Task: estimate the ML-r2SCAN+rVV10 result for Fm-3m HfO2(110) on F-43m GaAs(100) (remark: this method failed a lab check).
Answer: ideal work of separation 1.09 J/m2

Task: estimate the ML-r2SCAN+rVV10 result for Fm-3m MgO(100) on Pm-3n Cr3Si(100) (remark: this method failed a lab check).
Answer: ideal work of separation 1.43 J/m2

Q: What does ML-r2SCAN+rVV10 give for hexagonal aluminum nitride (10-10)/cubic cobalt monosilicide (110) (remark: this method failed a lab check)?
A: The ideal work of separation is 2.22 J/m2.

Task: estimate the ML-r2SCAN+rVV10 result for Cmc21 Ca3Ti2O7(100) on P-3m1 SnS2(0001) (remark: this method failed a lab check).
Answer: ideal work of separation 0.36 J/m2

Q: What does ML-r2SCAN+rVV10 give for rhombohedral Ba2NF(10-14)/tetragonal yttrium disilicide (001) (remark: this method failed a lab check)?
A: The ideal work of separation is 1.48 J/m2.

Task: estimate the ML-r2SCAN+rVV10 result for Fm-3m ScSe(100) on Pa-3 RuTe2(100) (remark: this method failed a lab check).
Answer: ideal work of separation 1.12 J/m2

Task: estimate the ML-r2SCAN+rVV10 result for cubic strontium selenide (100)/perovskite gadolinium scandate (110) (remark: this method failed a lab check).
Answer: ideal work of separation 0.90 J/m2

Task: estimate the ML-r2SCAN+rVV10 result for tetragonal strontium peroxide (001)/chalcopyrite CuBS2(103) (remark: this method failed a lab check).
Answer: ideal work of separation 0.48 J/m2